Surrogate-model predictions

ML-r2SCAN+rVV10 predicts that the YIr₂ (111)/tetragonal GeO₂ (101) interface (remark: this method failed a lab check: work of separation) has an ideal work of separation (W_sep) of 3 J/m^2. ML-r2SCAN+rVV10 gives a Ca (111)/orthorhombic perovskite-structured LaScO₃ (010) stack (remark: this method failed a lab check: a work of adhesion's change between two substrates) a separation work of 1.8 J/m^2.